Ba3O12Sb2SrV2 in P-1, oxygen vacancy | ML-DD-RSH-CAM (remark: further charges may be stable) | transition level above valence band (0/-1): 3.10 eV
In3AlSb4 in I-42m, Hf on Al's site | ML-r2SCAN+rVV10 with HSE06 band edges (remark: further charges may be stable) | transition level above valence band (0/-1): 1.02 eV
CdCu2GeSe3Te in Cm, chlorine-on-selenium substitution | ML-r2SCAN+rVV10 with HSE06 band edges (remark: further charges may be stable) | transition level above valence band (0/-1): 0.80 eV
Al4B6O15 in R3, zinc-on-aluminum substitution | ML-HSE (remark: further charges may be stable) | transition level above valence band (0/-1): 1.05 eV
BeN3OPSi in P21/m, iron-on-beryllium substitution | ML-r2SCAN with HSE06 band edges (remark: further charges may be stable) | transition level above valence band (0/-1): 4.52 eV
LiO8Pa3 in C2/c, protactinium vacancy | ML-HSE (remark: further charges may be stable) | transition level above valence band (0/-1): 1.51 eV
GaKN3P in R3c, magnesium-on-gallium substitution | ML-HSE (remark: further charges may be stable) | transition level above valence band (0/-1): 0.56 eV
Se3TeZn4 in P-43m, rhodium-on-selenium substitution | ML-HSE (remark: further charges may be stable) | transition level above valence band (0/-1): 0.90 eV
Cs3Au3Bi2 in Ibam, Ho on Au's site | ML-r2SCAN+rVV10 with HSE06 band edges (remark: further charges may be stable; 4f levels left out) | transition level above valence band (0/-1): 1.37 eV
LiGeSe2 in P-1, Cl on Se's site | ML-HSE (remark: further charges may be stable) | transition level above valence band (0/-1): 1.42 eV
MgS2 in Pa-3, nitrogen-on-sulfur substitution | ML-HSE (remark: further charges may be stable) | transition level above valence band (0/-1): 1.02 eV
CsHfNSe in Pnma, hafnium vacancy | ML-r2SCAN+rVV10 with HSE06 band edges (remark: further charges may be stable) | transition level above valence band (0/-1): 1.29 eV
Ag2CdS2Se2Si in C2, copper-on-cadmium substitution | ML-HSE (remark: further charges may be stable) | transition level above valence band (0/-1): 0.37 eV
RaSiO3 in C2/c, V on Si's site | ML-HSE (remark: further charges may be stable) | transition level above valence band (0/-1): 4.57 eV
P2S8Ti in P-4n2, titanium vacancy | ML-r2SCAN+rVV10 with HSE06 band edges (remark: further charges may be stable) | transition level above valence band (0/-1): 1.19 eV
xenotime terbium orthophosphate, magnesium-on-terbium substitution | ML-HSE (remark: further charges may be stable; 4f levels left out) | transition level above valence band (0/-1): 0.59 eV